orthorhombic Gd3InO6 (space group Ibam) was studied in ML-r²SCAN, where its electronic permittivity by r2SCAN equals 4.10.

Within ML-r²SCAN+rVV10, monoclinic Cs3Ba2US6 (space group C2/m) is found to have a shear modulus of 16.6 GPa.

Within ML-r²SCAN+rVV10 on a learned potential's paths, Cu_i migration in tetragonal Cu2MgGeTe4 (space group I-4) (path: the easiest) is found to have a migration barrier of 0.19 eV.

Within ML-r²SCAN, crystalline V3AlN4 on amorphous HfSiO4 with 4.5 O/nm² between them (remark: a learned potential made the glass) is found to have a unrelaxed work of separation of 2.75 J/m².

a (010)-oriented orthorhombic Cu5Pt7 surface (space group Cmmm) was studied in ML-r²SCAN, where its work function equals 5.40 eV.

Within ML-r²SCAN with HSE06's shift, amorphous Ge27Si16Sb6Te51 (remark: a learned potential made the glass; this method failed a lab check) is found to have a predicted Tauc gap of 0.67 eV.

tetragonal NaSr4Ga2B8O18Br3 (space group P42nm) was studied in ML-r²SCAN (remark: without LO-TO splitting), where its top optical phonon equals 1465 cm-1.

monoclinic Ba3Ca2YAgTe7 (space group C2/c) was studied in ML-r²SCAN, where its static permittivity equals 14.8.

Within ML-r²SCAN, a (116)-oriented tetragonal BaTi4Al5Fe6 surface (space group I4/mmm) is found to have a work function of 3.52 eV.

Within ML-r²SCAN, amorphous Al74Hf12Se9Cu5 (remark: a learned potential made the glass; the modulus is about 15% above a fully relaxed glass's) is found to have a Young's modulus of 98 GPa.

amorphous 67.9PbO-25.8B2O3-6.3ZrO2 (mol%) was studied in ML-r²SCAN (remark: a learned potential made the glass), where its static dielectric constant equals 16.0.

Within ML-r²SCAN+rVV10, orthorhombic ZnSi2O5 (space group Cmme) is found to have a bulk modulus of 64 GPa.

The (0001) surface of Zr15V2Fe6B14 (space group P3) was studied in ML-r²SCAN, where its work function equals 3.76 eV.

Within ML-r²SCAN+rVV10, a (010)-oriented orthorhombic BaYPt surface (space group Pnma) is found to have a work function of 2.47 eV.

Within ML-r²SCAN, trigonal NiPt6Au2 (space group P-31m) is found to have a plasma frequency of 5.42 eV.

amorphous Si12C59H29 (density 2.151 g/cm³) was studied in ML-r²SCAN+rVV10 (remark: a learned potential made the glass), where its Young's modulus equals 157 GPa.

Within ML-HSE06, the (10-17) surface of KErPo2 (space group R-3m) (from the bulk band edges) (remark: 4f levels left out) is found to have an ionization energy of 4.25 eV.

Within ML-r²SCAN+rVV10, monolayer SnSe on Cr(110) is found to have a unrelaxed work of separation of 4.11 J/m².

orthorhombic InGa2Sb3 (space group Cmc21) (T = 300 K) was studied in ML-r²SCAN, where its isotopically pure lattice thermal conductivity equals 13.0 W/(m K).

Within ML-r²SCAN+rVV10, SrMg15Se8S8 (space group Fmm2) is found to have a mean lattice thermal conductivity with one isotope of each element at 300 K by the Boltzmann equation in r2SCAN of 6.8 W/(m K).

amorphous 27.7Bi2O3-18.2La2O3-27.7HfO2-26.3TiO2 (mol%) was studied in ML-r²SCAN with HSE06's shift (remark: a learned potential made the glass; this method failed a lab check), where its predicted Tauc gap equals 3.62 eV.

rhombohedral RbLaO2(10-14) on top of chalcopyrite magnesium germanium phosphide (001) was studied in ML-r²SCAN+rVV10 (remark: this method failed a lab check), where its work of separation equals 0.96 J/m².

Within ML-r²SCAN+rVV10 with HSE06 band edges, the H_i defect in cubic Y2MgSe4 (space group Fd-3m) (growth conditions most conducive to defect formation) (remark: further charges may be stable) is found to have a formation energy with Fermi level in mid gap of 1.55 eV.

Within ML-r²SCAN+rVV10, cubic niobium carbide (100) on top of rhombohedral bismuth telluride (0001) (remark: this method failed a lab check) is found to have a work of separation of 0.58 J/m².